A fitted model's guesses for possibly hypothetical materials.

ML-r²SCAN and r²SCAN+rVV10 predicts that LiMg2AlSe4 in I-42m has a highest LO frequency of the IR-active modes of 409 1/cm.

ML-r2SCAN predicts that ZrHf6Sb3P4Se3 in Cm has a mean sound speed of 2.79 km/s.